Calculated results with some random noise added

When the La_Al–Hf_Al center in α-aluminium oxide is calculated with approximate HSE06, the transition level above valence band (+1/0) is 6.83 eV. We ran approximate HSE06 on the N_O–F_O center in monoclinic zirconium oxide and found that its transition level above valence band (0/-1) is 5.21 eV. We ran approximate HSE06 on the Si_Hf–N_O center in hafnon (hafnium orthosilicate) (remark: N_O–Si_Hf(+4) may not be converged) and found that its transition level above valence band (+4/+3) is 0.58 eV. When the v_N–O_N center in hexagonal gallium(III) nitride is calculated with approximate HSE06, the transition level above valence band (+4/+2) is 0.19 eV. We ran approximate HSE06 on Si on Hf's site next to W on Hf's site in HfZrO4 [Pc] (an ordered alloy) and found that its transition level above valence band (+1/0) is 3.71 eV. We ran approximate HSE06 on the v_In–C_P center in zinc-blende indium(III) phosphide [F-43m] (remark: C_P–v_In(+1) can rearrange into a lower defect; C_P–v_In(0) can rearrange into a lower defect; C_P–v_In can rearrange into a lower defect) and found that its transition level above valence band (+1/0) is 0.95 eV. We ran approximate HSE06 on the v_N–O_N center in w-aluminium nitride and found that its transition level above valence band (0/-1) is 4.83 eV. We ran approximate HSE06 on the S_O–Ge_Ga center in monoclinic gallia and found that its transition level above valence band (+3/+1) is 1.24 eV.